A fitted model's guesses for known or invented materials.

PtGe₂ (space group Pa3̄)
functional: ML-r2SCAN
ε_2^inter(3 eV): 18.5